Crystal; Symmetry; System; Theory; Result
Co3 Fe2 O23 Se3 Sr5; P-1; -; ML-r2SCAN+U; mh* 7.1 m_0
CaCeSc4Nb6O24; P-1; -; ML-r2SCAN; mh* 4.4 m_0
C10H6Br4Cl2HgB2; P-4b2; -; ML-r2SCAN+rVV10; mh* 3.6 m_0
NdLuSc2O6; Pmn21; -; ML-r2SCAN; mh* 2.69 m_0
Br10 Fr4 I1 Na2 Rb1; P-3; -; ML-r2SCAN+rVV10; mh* 7.1 m_0
Be1 Li1 O4 V1; I-4; -; ML-HSE06 with spin-orbit coupling where it matters, averaged at 300 K, over all directions; HSE06 mean hole effective mass mh* 4.0 m_0
Li4 N2 Zn1; R-3m; -; ML-r2SCAN; mh* 1.39 m_0
Ca3 Ga3 O14 Pb2 Ta1; P321; carriers: holes; ML-HSE06 with spin-orbit coupling where it matters, averaged at 300 K, over all directions; HSE06 mean hole effective mass mh* 5.2 m_0
Cl8 Pa1 Sr2; C2/m; -; ML-r2SCAN+rVV10; mh* 48 m_0
Lu2 O2 Se1; P-3m1; -; ML-r2SCAN, averaged at 300 K, over all directions; mean hole effective mass mh* 0.74 m_0
ordered Cs0.2K0.1Rb0.7Cl; P1; -; ML-r2SCAN+rVV10; mh* 7.3 m_0
Fe2SBr2; P-1; -; ML-r2SCAN+rVV10; mh* 8.1 m_0